# Properties predicted by machine learning

crystal, space group, theory, G [GPa]
Ba4PbBi5, C2/m, ML-r²SCAN+rVV10, 14.7
rhombohedral Pd₂Te₃, #166, ML-DFT-LDA, 32.2
hexagonal CdP, #194, ML-DFT (r2SCAN), 24.3
cubic Ca₅Ga₃Bi₂Pd₁₀, #216, ML-DFT (r2SCAN), 26.7